Machine-learning estimates, not calculations

- 3C-SiC, Co_Si + V_Si complex, q = +3: ML-estimated r2SCAN long-range migration barrier 5.99 eV